Ga4Cu4Ca3 (space group #217)
functional: ML-r2SCAN
bulk modulus B: 70 GPa

Mn8Cr2Ir3Rh8 (space group C2/m)
functional: ML-r2SCAN
bulk modulus B: 190 GPa